At the ML model of the study of adsorption in HSE06 (starting from r2SCAN+rVV10's structures) level, a (101) slab of tetragonal RbKCdCl$_{4}$ (#107) shows an adsorption energy E$_{ads}$ of CO calculated with the HSE06 hybrid functional of -0.11 eV.
According to ML-r2SCAN, a (110) slab of tetragonal Pr$_{2}$Y$_{6}$FeB$_{10}$ (#82) has a ΔE$_{ads}$(CO) at the r²SCAN level of -2.76 eV.
According to ML-r2SCAN, the (001) surface of Re7FeB16 (Pmma) has a carbon adsorption energy calculated with the r²SCAN functional of 1.61 eV.
According to an ML model of the study of adsorption in HSE06 (starting from r2SCAN+rVV10's structures), the (011) surface of TaNi20Zn2B6 (Imm2) has an adsorption energy E$_{ads}$ of CO calculated with the HSE06 hybrid functional of -2.01 eV.
At the ML-RPBE level, a (100) slab of monoclinic La$_{3}$Rh$_{3}$Al$_{2}$ (#12) shows an E$_{ads}$(H) from RPBE of -0.52 eV.
According to an ML model of the study of adsorption in HSE06 (starting from r2SCAN's structures), a (10-14) slab of rhombohedral AgSbSe$_{2}$ (#166) has a HSE06 adsorption energy of O of 1.97 eV.
At the ML-RPBE level, a (111) slab of orthorhombic KCr$_{2}$Ge$_{2}$ (#70) shows an E$_{ads}$(N) from RPBE of -0.36 eV.
According to ML-r2SCAN, the (11-20) surface of PrScN2 (R-3m) has a ΔE$_{ads}$(NH$_{3}$) at the r²SCAN level of -0.87 eV.
At the ML model of the study of adsorption in HSE06+D4 (starting from r2SCAN+rVV10's structures) level, a (100) slab of tetragonal Ti$_{3}$MoIr (#107) shows a S adsorption energy (HSE06+D4) of -3.88 eV.
At the ML-RPBE level, a (102) slab of monoclinic CrWO$_{6}$ (#14) shows a DFT-RPBE OH adsorption energy of 2.13 eV.
At the ML-RPBE level, a (001) slab of tetragonal YHfGe (#129) shows an E$_{ads}$(H) from RPBE of -0.19 eV.
According to ML-r2SCAN, a (110) slab of cubic Ta$_{3}$Ni$_{2}$C (#213) has a ΔE$_{ads}$(OOH) at the r²SCAN level of 1.55 eV.